Surrogate-model predictions

We ran ML-r2SCAN+rVV10 on Cmcm ScGe2(010) on Fm-3m Pb(110) and found that its work of separation is 1.26 J/m². We ran ML-r2SCAN+rVV10 on P63/mmc Hf(0001) on Fm-3m Co2MnGe(110) and found that its work of separation is 4.48 J/m². We ran ML-r2SCAN+rVV10 on Cu(111) on Al-ended V2AlC(0001) (211 MAX structure) (remark: this method has passed no lab check, and failed one on pairs that react) and found that its work of separation is 3.46 J/m². When a film of NdSb(100) on NbAs(001) is calculated with ML-r2SCAN+rVV10, the work of separation is 2.36 J/m². When Pnma Ni2Ge(100) on Pbcn V2C(110) is calculated with ML-r2SCAN+rVV10, the work of separation is 4.55 J/m². When Co(0001) on TaB(101) (CrB structure) is calculated with ML-r2SCAN+rVV10 (remark: this method has passed no lab check, and failed one on pairs that react), the work of separation is 4 J/m². When a film of rhombohedral BaTiO3(11-20) on YSF(10-10) is calculated with ML-r2SCAN+rVV10, the work of separation is 1.23 J/m². When P63/mmc Mg(10-10) on P63/mmc Ta2AlC(0001) is calculated with ML-r2SCAN+rVV10, the work of separation is 3.43 J/m².